# Output of a DFT surrogate for materials that may not exist (not calculations)

ML-r2SCAN gives In1 Ni2 Zr1 [Fm-3m, cubic] a density of electronic states at εF of 0.78 per eV per atom. ML-r2SCAN gives Ir2 La1 N1 Si2 [Pm-3n, cubic] a density of electronic states at εF of 0.306 per eV per atom. ML-r2SCAN gives Mg5 Zn4 [I4/mmm, tetragonal] a density of electronic states at εF of 0.318 per eV per atom. ML-r2SCAN predicts that In2 Pd8 Sb1 [C2/m, monoclinic] has a density of electronic states at εF of 0.390 per eV per atom. ML-r2SCAN predicts that Mn3 Si2 Y1 [C2/m, monoclinic] has a density of electronic states at εF of 0.562 per eV per atom. ML-r2SCAN gives Ba2 Ge3 Pd2 [Cmcm, orthorhombic] a density of electronic states at εF of 0.407 per eV per atom. ML-r2SCAN+U gives Mn1 O9 Sc3 [C2221, orthorhombic] a density of electronic states at εF of 0.273 per eV per atom. ML-r2SCAN predicts that Cu1 La4 Ti1 [P4/mmm, tetragonal] has a density of electronic states at εF of 1.01 per eV per atom. ML-r2SCAN predicts that Sr5Mg3GePt [Cm] has a density of electronic states at εF of 0.624 per eV per atom. ML-r2SCAN gives Bi1 La4 Ni16 Sb1 [I4/mmm, tetragonal] a density of electronic states at εF of 0.700 per eV per atom. ML-r2SCAN+rVV10 predicts that La6GeP2Te3 [C2/m] has a density of electronic states at εF of 0.375 per eV per atom. ML-r2SCAN predicts that Bi1 Rh1 Ta1 [P-62m, hexagonal] has a density of electronic states at εF of 0.662 per eV per atom. ML-r2SCAN gives Ti4GaCoO2 [P-6m2] a density of electronic states at εF of 0.494 per eV per atom. ML-r2SCAN predicts that C1 Cr2 Fe1 Ge1 [P4/mmm, tetragonal] has a density of electronic states at εF of 0.461 per eV per atom. ML-r2SCAN gives Ca1 Ir1 La1 Zn8 [Pmm2, orthorhombic] a density of electronic states at εF of 0.431 per eV per atom. ML-r2SCAN gives Sb1 Ti4 V1 [C2/m, monoclinic] a density of electronic states at εF of 0.696 per eV per atom. ML-r2SCAN predicts that Cu2 Ir3 Re4 [C2/m, monoclinic] has a density of electronic states at εF of 0.620 per eV per atom. ML-r2SCAN predicts that Co5Ge2As [Pbam] has a density of electronic states at εF of 0.365 per eV per atom. ML-r2SCAN gives Ba2 Ga4 Ni17 Ru2 Zr2 [P-62m, hexagonal] a density of electronic states at εF of 0.72 per eV per atom. ML-r2SCAN predicts that Ti10Ga3Ag10Sn2 [P4/m] has a density of electronic states at εF of 0.453 per eV per atom. ML-r2SCAN gives Hf5 Sb3 [P63/mcm, hexagonal] a density of electronic states at εF of 0.682 per eV per atom. ML-r2SCAN predicts that Hf1 La4 [P-421c, tetragonal] has a density of electronic states at εF of 1.28 per eV per atom. ML-r2SCAN predicts that Sr2Ag4Sn3Zn [P-4m2] has a density of electronic states at εF of 0.410 per eV per atom. ML-r2SCAN gives Ca2 Co6 P1 [C2/m, monoclinic] a density of electronic states at εF of 0.540 per eV per atom. ML-r2SCAN gives Sr2Rh3TaSn4 [P-4m2] a density of electronic states at εF of 0.632 per eV per atom. ML-r2SCAN+rVV10 predicts that Eu1 La2 Te4 [P2/m, monoclinic] has a density of electronic states at εF of 0.177 per eV per atom. ML-r2SCAN predicts that Au1 Ca2 Ga2 [C2/m, monoclinic] has a density of electronic states at εF of 0.520 per eV per atom. ML-r2SCAN predicts that Au6 In1 Sc2 [C2/m, monoclinic] has a density of electronic states at εF of 0.320 per eV per atom. ML-r2SCAN+rVV10 predicts that Bi3 Cd4 [I-43d, cubic] has a density of electronic states at εF of 0.431 per eV per atom. ML-r2SCAN gives PuAgSi [P-62m] a density of electronic states at εF of 0.436 per eV per atom. ML-r2SCAN predicts that Al2 Ir3 Y1 [P6/mmm, hexagonal] has a density of electronic states at εF of 0.485 per eV per atom. ML-r2SCAN+rVV10 predicts that Li4 Sb4 Sc3 [Immm, orthorhombic] has a density of electronic states at εF of 0.320 per eV per atom.